Estimates from a network trained on simulations for possibly hypothetical materials.

When Mg₃AsN (space group Pnma) (at 300 K) is calculated with ML-r2SCAN, the monoisotopic lattice thermal conductivity is 5 W/(m K).
When K₄Ce₃PuS₈ (space group C2) (at 300 K) is calculated with ML-r2SCAN, the monoisotopic lattice thermal conductivity is 2.4 W/(m K).
When KAlGe₃O₈ (space group P1̄) is calculated with ML-r2SCAN, the average lattice thermal conductivity κL at room temperature without isotope scattering (Boltzmann transport equation, r2SCAN) is 1.7 W/(m K).
We ran ML-r2SCAN on KLi₃B₄O₈ (space group R3̄) (at 300 K) and found that its monoisotopic lattice thermal conductivity is 2.3 W/(m K).
We ran ML-r²SCAN+rVV10 on Mg₂In₃Hg₃P₃Se₅ (space group Pmn2₁) (at 300 K) and found that its monoisotopic lattice thermal conductivity is 0.9 W/(m K).
When Mg8Ni4SbAs4P3 (space group P1) (temperature: 300) is calculated with ML-r2SCAN, the average lattice thermal conductivity κL at room temperature without isotope scattering (Boltzmann transport equation, r2SCAN) is 2.0 W/(m K).
When IrSn4O10 (space group P42/mnm) (temperature: 300) is calculated with ML-r2SCAN, the average lattice thermal conductivity κL at room temperature without isotope scattering (Boltzmann transport equation, r2SCAN) is 37 W/(m K).
We ran ML-r²SCAN+U on BaZnNiF6 (space group P-31c) (at 300 K) and found that its monoisotopic lattice thermal conductivity is 2.3 W/(m K).
We ran ML-r2SCAN on C₉H₁₄N₂O₂ (space group P1̄) (at 300 K) and found that its monoisotopic lattice thermal conductivity is 1.7 W/(m K).
We ran ML-r2SCAN on ZnIn2S4 (space group Fd-3m) (temperature: 300) and found that its average lattice thermal conductivity κL at room temperature without isotope scattering (Boltzmann transport equation, r2SCAN) is 7 W/(m K).
When Sr₃CaN₂I₂ (space group Cm) (temperature: 300) is calculated with ML-r²SCAN+rVV10, the average lattice thermal conductivity κL at room temperature without isotope scattering (Boltzmann transport equation, r2SCAN) is 2.4 W/(m K).
When Cs2Be3Ge2BiIrSe11 (space group P-1) (at 300 K) is calculated with ML-r²SCAN+rVV10, the monoisotopic lattice thermal conductivity is 0.9 W/(m K).
When KDyCdTe₃ (space group Cmcm) (temperature: 300) is calculated with ML-r²SCAN+rVV10, the average lattice thermal conductivity κL at room temperature without isotope scattering (Boltzmann transport equation, r2SCAN) is 1.0 W/(m K).
We ran ML-r2SCAN on Ca(HSeO₃)₂·H₂O (space group P1̄) (at 300 K) and found that its monoisotopic lattice thermal conductivity is 1.7 W/(m K).
When SrV2O5 (space group Cccm) (at 300 K) is calculated with ML-r²SCAN+U, the monoisotopic lattice thermal conductivity is 7 W/(m K).
When AlSbSe₃S (space group Cm) (temperature: 300) is calculated with ML-r²SCAN+rVV10, the average lattice thermal conductivity κL at room temperature without isotope scattering (Boltzmann transport equation, r2SCAN) is 4 W/(m K).
We ran ML-r2SCAN on ferric fluoride (space group R3̄c) and found that its average lattice thermal conductivity κL at room temperature without isotope scattering (Boltzmann transport equation, r2SCAN) is 7 W/(m K).
We ran ML-r²SCAN+rVV10 on H₃₆C₂₅N₇ (space group C2/c) (at 300 K) and found that its monoisotopic lattice thermal conductivity is 1.7 W/(m K).
We ran ML-r²SCAN+rVV10 on Sn₄SeTe₃ (space group Pm) (at 300 K) and found that its monoisotopic lattice thermal conductivity is 1.2 W/(m K).
When In₄BAs₃O₁₂ (space group Pm) (at 300 K) is calculated with ML-r2SCAN, the monoisotopic lattice thermal conductivity is 3.1 W/(m K).
We ran ML-r²SCAN+rVV10 on Be₈Zn₂Cd₄HgS₁₅ (space group P1̄) (temperature: 300) and found that its average lattice thermal conductivity κL at room temperature without isotope scattering (Boltzmann transport equation, r2SCAN) is 4 W/(m K).
We ran ML-r2SCAN on LiSrZr₂F₁₁ (space group I4/m) (at 300 K) and found that its monoisotopic lattice thermal conductivity is 2.0 W/(m K).
We ran ML-r2SCAN on Hf₃Si₂Ge₅N₁₀ (space group P3m1) (at 300 K) and found that its monoisotopic lattice thermal conductivity is 30 W/(m K).
We ran ML-r2SCAN on Ba₂PbO₃ (space group P2₁3) (temperature: 300) and found that its average lattice thermal conductivity κL at room temperature without isotope scattering (Boltzmann transport equation, r2SCAN) is 1.1 W/(m K).
When V₃WSe₈ (space group P6₃) (at 300 K) is calculated with ML-r2SCAN, the monoisotopic lattice thermal conductivity is 17 W/(m K).
We ran ML-r2SCAN on BaAl₂SiO₃N₂ (space group P2₁2₁2₁) and found that its average lattice thermal conductivity κL at room temperature without isotope scattering (Boltzmann transport equation, r2SCAN) is 3.1 W/(m K).
When Mg31NiO32 (space group Pm-3m) (at 300 K) is calculated with ML-r²SCAN+U, the monoisotopic lattice thermal conductivity is 41 W/(m K).
We ran ML-r2SCAN on Ca₂Al₁₀Zn₃Ge₅O₃₀ (space group P1̄) (temperature: 300) and found that its average lattice thermal conductivity κL at room temperature without isotope scattering (Boltzmann transport equation, r2SCAN) is 5 W/(m K).
When Fr₂GeOS₂ (space group C2/m) (at 300 K) is calculated with ML-r2SCAN, the monoisotopic lattice thermal conductivity is 0.5 W/(m K).
We ran ML-r2SCAN on Mg15RuSi16O48 (space group P-1) (at 300 K) and found that its monoisotopic lattice thermal conductivity is 10 W/(m K).
We ran ML-r2SCAN on hafnium molybdate (space group C2/c) (at 300 K) and found that its monoisotopic lattice thermal conductivity is 2.5 W/(m K).
When Ag₂PH₁₂C₁₇N₁₁ (space group P1̄) is calculated with ML-r2SCAN, the average lattice thermal conductivity κL at room temperature without isotope scattering (Boltzmann transport equation, r2SCAN) is 0.8 W/(m K).